Properties predicted by machine learning for real and hypothetical materials:

We ran ML-r2SCAN+rVV10 with HSE06 band edges on a Cr (100) (Im-3m)/SrTiO3 (100) (Pm-3m) stack (remark: this method failed a lab check) and found that its electron barrier is 0.3 eV. We ran ML-r2SCAN+rVV10 with HSE06 band edges on a Ni2Si (100) (Pnma)/HfS2 (0001) (P-3m1) stack (remark: this method failed a lab check) and found that its electron barrier is 0.3 eV. When a ZrTe (11-20) (P-6m2)/GeTe (11-20) (R3m) stack is calculated with ML-r2SCAN+rVV10 with HSE06 band edges (remark: this method failed a lab check), the electron barrier is 0.5 eV. When a ThSe (100) (Fm-3m)/NdNbO4 (010) (C2/c) stack is calculated with ML-r2SCAN+rVV10 with HSE06 band edges (remark: this method failed a lab check; 4f levels left out), the electron barrier is 0.4 eV. When a TiAl3 (112) (I4/mmm)/CuAlS2 (101) (I-42d) stack is calculated with ML-r2SCAN+rVV10 with HSE06 band edges (remark: this method failed a lab check), the electron barrier is 1.6 eV. When P-3m1 TiTe2(0001) on F-43m LaPtAs(110) is calculated with ML-r2SCAN+rVV10 with HSE06 band edges (remark: this method failed a lab check), the electron barrier is 0.5 eV. We ran ML-r2SCAN+rVV10 with HSE06 band edges on an YB12 (110) (Fm-3m)/SnWO4 (010) (Pnna) stack (remark: this method failed a lab check) and found that its electron barrier is 0.2 eV. When a C (0001) (P63/mmc)/Li3P (0001) (P63/mmc) stack is calculated with ML-r2SCAN+rVV10 with HSE06 band edges (remark: this method failed a lab check), the electron barrier is 1.0 eV. When a NbN (100) (Fm-3m)/Sr2Ta2O7 (010) (Cmcm) stack is calculated with ML-r2SCAN+rVV10 with HSE06 band edges (remark: this method failed a lab check), the electron barrier is -0.1 eV. When a PdCoO2 (0001) (R-3m)/BaHCl (001) (P4/nmm) stack is calculated with ML-r2SCAN+rVV10 with HSE06 band edges (remark: this method failed a lab check), the electron barrier is 1.5 eV. We ran ML-r2SCAN+rVV10 with HSE06 band edges on an Au (111) (Fm-3m)/SnNb2O6 (100) (C2/c) stack (remark: this method failed a lab check) and found that its electron barrier is 1.2 eV. When a MoP (0001) (P-6m2)/Ba3As2O8 (0001) (R-3m) stack is calculated with ML-r2SCAN+rVV10 with HSE06 band edges (remark: this method failed a lab check), the electron barrier is 0.9 eV. We ran ML-r2SCAN+rVV10 with HSE06 band edges on an IrGe (011) (Pnma)/MoTe2 (0001) (P63/mmc) stack (remark: this method failed a lab check) and found that its electron barrier is 0.4 eV. When a Mg (0001) (P63/mmc)/CuI (110) (F-43m) stack is calculated with ML-r2SCAN+rVV10 with HSE06 band edges (remark: this method failed a lab check), the electron barrier is 1.5 eV. When a Nb3Se4 (10-10) (P63/m)/Pd3P2S8 (0001) (P-3m1) stack is calculated with ML-r2SCAN+rVV10 with HSE06 band edges (remark: this method failed a lab check), the electron barrier is 0.9 eV. When a PtCoO2 (0001) (R-3m)/Sb2Te2Se (0001) (R-3m) stack is calculated with ML-r2SCAN+rVV10 with HSE06 band edges (remark: this method failed a lab check), the electron barrier is -0.3 eV. When P63/mmc NbSe2(0001) on P21/c Ag2SiS3(001) is calculated with ML-r2SCAN+rVV10 with HSE06 band edges (remark: this method failed a lab check), the electron barrier is 2.0 eV. When Im-3m K(110) on Amm2 KNbO3(100) is calculated with ML-r2SCAN+rVV10 with HSE06 band edges (remark: this method failed a lab check), the electron barrier is 0.1 eV. We ran ML-r2SCAN+rVV10 with HSE06 band edges on a NiSi2 (110) (Fm-3m)/AlF3 (01-12) (R-3c) stack, lattice match 4 (remark: this method failed a lab check) and found that its electron barrier is 2.6 eV. When a Sn (110) (I41/amd)/BiCuS2 (001) (Pnma) stack is calculated with ML-r2SCAN+rVV10 with HSE06 band edges (remark: this method failed a lab check), the electron barrier is 0.0 eV. When a ScSi (001) (Cmcm)/MgF2 (100) (P42/mnm) stack is calculated with ML-r2SCAN+rVV10 with HSE06 band edges (remark: this method failed a lab check), the electron barrier is 1.9 eV. When a VH2 (111) (Fm-3m)/PbF2 (110) (Fm-3m) stack is calculated with ML-r2SCAN+rVV10 with HSE06 band edges (remark: this method failed a lab check), the electron barrier is 1.7 eV. We ran ML-r2SCAN+rVV10 with HSE06 band edges on Pm-3m ZrRu(110) on P42/mnm SnTe2(110) (remark: this method failed a lab check) and found that its electron barrier is 0.0 eV. When an Au (100) (Fm-3m)/RbTmO2 (0001) (R-3m) stack is calculated with ML-r2SCAN+rVV10 with HSE06 band edges (remark: this method failed a lab check; 4f levels left out), the electron barrier is 4.4 eV.